These calculated values have been blurred a little, so none is exact

approximate HSE06 run on β-Ga2O3 (space group C2/m), C on O's site next to Zr on Ga's site finished: Eb (positive if bound) for (C_O–Zr_Ga)[−] from C_O[2−] + Zr_Ga[+] = 0.81 eV
approximate HSE06 run on cuprite copper(I) oxide, hydrogen-zinc pair (H_i–Zn_Cu) finished: Eb (positive if bound) for (Zn_Cu–H_i)[0] from Zn_Cu[0] + H_i[0] = 1.21 eV
approximate HSE06 run on zircon-type ZrSiO4, lanthanum-aluminum pair (La_Zr–Al_Si) finished: Eb (positive if bound) for (Al_Si–La_Zr)[−] from Al_Si[0] + La_Zr[−] = -0.2 eV
approximate HSE06 run on 4H-silicon carbide (space group P63mc, no. 186), gallium-chlorine pair (Ga_Si–Cl_C) finished: Eb (positive if bound) for Fermi level at the conduction band minimum = 0.9 eV
approximate HSE06 run on Si (silicon), vacancy-nitrogen pair (V_Si–N_Si) finished: Eb (positive if bound) for Fermi level at the valence band maximum = 1.57 eV
approximate HSE06 run on HfZrO4 (space group Pc), C on O's site next to La on Hf's site, an ordered alloy finished: Eb (positive if bound) for (C_O–La_Hf)[+] from C_O[2+] + La_Hf[−] = 0.89 eV
approximate HSE06 run on monoclinic zirconium dioxide (space group P21/c, no. 14), gallium-carbon pair (Ga_Zr–C_O) finished: Eb (positive if bound) for (C_O–Ga_Zr)[3−] from C_O[2−] + Ga_Zr[−] = 0.38 eV
approximate HSE06 run on monoclinic InGaZnO4 (IGZO) (space group P2/m, no. 10), oxygen-silicon pair (O_i–Si_Ga), ordered alloy phase finished: Eb (positive if bound) for Fermi level in the middle of the gap = -0.08 eV
approximate HSE06 run on m-hafnia, zirconium-strontium pair (Zr_Hf–Sr_Hf) (remark: the host may rearrange around Sr_Hf(0)) finished: Eb (positive if bound) for neutral defects = -0.58 eV
approximate HSE06 run on diamond (carbon), tin-nitrogen pair (Sn_C–N_C) finished: Eb (positive if bound) for (N_C–Sn_C)[+] from N_C[+] + Sn_C[0] = 1.39 eV
approximate HSE06 run on corundum (aluminum oxide), vacancy-gallium pair (V_Al–Ga_Al) (remark: Ga_Al–v_Al(+3) can rearrange into a lower defect; Ga_Al–v_Al can rearrange into a lower defect; v_Al(+2) can rearrange into a lower defect; the host may rearrange around v_Al(+2); v_Al can rearrange into a lower defect) finished: Eb (positive if bound) for (Ga_Al–V_Al)[3+] from Ga_Al[+] + V_Al[2+] = -0.63 eV
approximate HSE06 run on diamond-cubic Ge (space group Fd-3m), C on Ge's site next to interstitial Li finished: Eb (positive if bound) for Fermi level in the middle of the gap = -0.5 eV
approximate HSE06 run on alpha-quartz silica (space group P3221, no. 154), hydrogen-nitrogen pair (H_i–N_O) finished: Eb (positive if bound) for Fermi level at the valence band maximum = -0.28 eV
approximate HSE06 run on α-tin monoxide, hydrogen-nitrogen pair (H_i–N_O) finished: Eb (positive if bound) for neutral defects = 1.36 eV
approximate HSE06 run on wurtzite AlN (space group P63mc), Hf on Al's site next to interstitial H finished: Eb (positive if bound) for (Hf_Al–H_i)[−] from Hf_Al[0] + H_i[−] = 0.5 eV
approximate HSE06 run on GaAs (gallium arsenide), zinc-nitrogen pair (Zn_Ga–N_As) finished: Eb (positive if bound) for Fermi level at the valence band maximum = 0.38 eV
approximate HSE06 run on ZnO (zinc oxide), vacancy-indium pair (V_Zn–In_Zn) finished: Eb (positive if bound) for (In_Zn–V_Zn)[0] from In_Zn[+] + V_Zn[−] = 0.94 eV
approximate HSE06 run on C-type scandia, vacancy-vacancy pair (V_O–V_O) finished: Eb (positive if bound) for (V_O–V_O)[−] from V_O[−] + V_O[0] = 0.83 eV
approximate HSE06 run on InP (indium phosphide), vacancy-sulfur pair (V_In–S_P) (remark: S_P–v_In can rearrange into a lower defect; v_In can rearrange into a lower defect) finished: Eb (positive if bound) for (S_P–V_In)[−] from S_P[+] + V_In[2−] = 0.83 eV
approximate HSE06 run on rutile tin dioxide (space group P42/mnm, no. 136), antimony-nitrogen pair (Sb_Sn–N_O) finished: Eb (positive if bound) for (N_O–Sb_Sn)[+] from N_O[0] + Sb_Sn[+] = 0.41 eV
approximate HSE06 run on h-boron nitride (space group P63/mmc, no. 194), aluminum-aluminum pair (Al_B–Al_B) (remark: Al_B–Al_B(-1) has rearranged away from the named sites) finished: Eb (positive if bound) for (Al_B–Al_B)[−] from Al_B[−] + Al_B[0] = 1.26 eV
approximate HSE06 run on zinc-blende CdTe (space group F-43m), vacancy of Te next to a vacancy of Te finished: Eb (positive if bound) for Fermi level in the middle of the gap = -0.42 eV
approximate HSE06 run on CaF2 (space group Fm-3m), Y on Ca's site next to a vacancy of Ca (remark: the host may rearrange around v_Ca(0)) finished: Eb (positive if bound) for neutral defects = 8.23 eV
approximate HSE06 run on β-silicon nitride, phosphorus-phosphorus pair (P_Si–P_Si) finished: Eb (positive if bound) for neutral defects = 3.08 eV
approximate HSE06 run on wurtzite GaN (space group P63mc), C on N's site next to S on N's site finished: Eb (positive if bound) for (C_N–S_N)[+] from C_N[0] + S_N[+] = 0.47 eV
approximate HSE06 run on tetragonal STO (space group I4/mcm, no. 140), hydrogen-magnesium pair (H_i–Mg_Ti) (remark: sensitive to the host's soft mode; the perfect host can distort, which the reference lacks) finished: Eb (positive if bound) for (Mg_Ti–H_i)[−] from Mg_Ti[2−] + H_i[+] = 0.28 eV
approximate HSE06 run on wurtzite beryllium oxide, hydrogen-lithium pair (H_i–Li_Be) finished: Eb (positive if bound) for neutral defects = 6.1 eV
approximate HSE06 run on sphalerite (zinc sulphide), vacancy-vacancy pair (V_Zn–V_Zn) (remark: v_Zn–v_Zn(+1) can rearrange into a lower defect; the host may rearrange around v_Zn–v_Zn(+1); v_Zn–v_Zn can rearrange into a lower defect; the host may rearrange around v_Zn(+1)) finished: Eb (positive if bound) for Fermi level at the valence band maximum = 1.53 eV
approximate HSE06 run on ZnTe (zinc telluride), vacancy-nitrogen pair (V_Zn–N_Te) (remark: N_Te–v_Zn(+1) can rearrange into a lower defect; the host may rearrange around N_Te–v_Zn(+1); N_Te–v_Zn can rearrange into a lower defect) finished: Eb (positive if bound) for (N_Te–V_Zn)[+] from N_Te[−] + V_Zn[0] + 2 h⁺ = 0.77 eV